Estimates, from a fitted model

Columns: ML-estimated longitudinal sound velocity [km/s]; ML-estimated modulus of rigidity [GPa]; ML-estimated room-temperature thermal conductivity [W/(m K)]
Ba2.1Ge1.9 = 3.28 18.8 1.04
BeO0.96S0.04 = 11.7 136 61
CaK2O6Si2 = 6.5 39.2 1.97
Ca3Pd13Sn2 = 4.49 44.1 38.2
Tb0.15Ho0.85 = 3.07 25.1 8.6
Mg1.92Zn0.08Si0.44Sn0.55Bi0.01 (Fm-3m, #225) = 5.6 37.3 2.79
SrGeN2 = 5.7 50.0 6.8
Br7GeY = 2.33 6.6 0.79
LuNi0.83Co0.17Sb = 4.45 61 2.62
GeH12O7 = 4.23 10.0 1.50
Nd6O5 = 4.76 52 12.4
Bi2Zn3 = 2.87 15.1 1.81
Co1.85Te0.15NdSb2 = 4.39 48.2 9.2
Sr2BeSb2 = 3.92 24.6 1.72
Dy0.9Tm0.1 = 3.01 24.3 7.8
CrSnTe3 = 2.83 16.6 1.20
O19Sr7Te4 = 5.5 54 1.90
La0.44Sr0.56B6 = 9.7 149 37.5
Cu0.96Co0.04MnSb = 4.17 34.7 3.19
Cl4CsKPb = 2.65 7.4 0.457
GeSe3Tl2 = 2.20 8.6 0.407
AgAs2CeMg = 4.21 34.0 1.67
DyW2 = 4.22 66 19.1
Nb0.99Ta0.01 = 4.92 36.1 47.8